ML estimates for materials that may not exist (not simulated directly).

amorphous C32Si56Ta12 at 2.310 g/cm³; ML-r2SCAN+rVV10 (remark: a learned potential made the glass); formation energy per atom: 0.2 eV/atom
amorphous B46Si27La15Pb12 oxide; ML-r2SCAN+rVV10 (remark: a learned potential made the glass); formation energy per atom: -2.8 eV/atom